ML estimates for materials that may not exist (not first-principles results).

ML-HSE06 hybrid DFT run on Li2Sc2TiSe6 [C2/m, #12] finished: predicted band gap = 1.18 eV
ML-r2SCAN meta-GGA run on LiH2Ta3O9 [P21/c, #14] finished: predicted band gap = 3.96 eV
ML-r2SCAN meta-GGA run on Ca3Cr on amorphous HfO2 with 4.5 O/nm² between them (remark: a learned potential made the glass) finished: work per unit area to separate the interface without relaxation = 3.14 J/m²
ML-r²SCAN+rVV10 run on Ba3Cd12Bi2Pb5S23 [C2/m, #12], neutral sulfur vacancy (VS), S-rich regime finished: ΔE_f = 2.14 eV
ML-r2SCAN meta-GGA run on La5O2NS4 [C2/m, #12], (0 0 1) slab finished: surface energy per unit area = 0.63 J/m²
an ML model of a dielectric-dependent hybrid with spin–orbit coupling run on KNbO3/Ba0.5Pb0.5SnO3 on Ba0.5Sr0.5Hf0.75Ti0.25O3(001) (remark: this method failed a lab check) finished: conduction band offset (Ba0.5Pb0.5SnO3 relative to KNbO3) = 0.10 eV
ML-r²SCAN+rVV10 run on LiRaCl3 [Pnma], (010) surface finished: ionization energy = 7.02 eV
ML-r2SCAN meta-GGA run on Ba2SrSc2Ta2ZnO12 [P-1, #2], (0 1 0) slab finished: surface energy per unit area = 1.23 J/m²